A fitted model's guesses (not calculations):

1. CaY2Au8 (space group C2/m): ML-r²SCAN permittivity at 633 nm (ε2) 15.0
2. BaNiSi4 (space group C2/m): ML-r²SCAN permittivity at 633 nm (ε2) 22.3
3. InOs3B4 (space group Cmcm): ML-r²SCAN permittivity at 633 nm (ε2) 14.6
4. ZrIrGe5 (space group P4/mmm): ML-r²SCAN permittivity at 633 nm (ε2) 27.5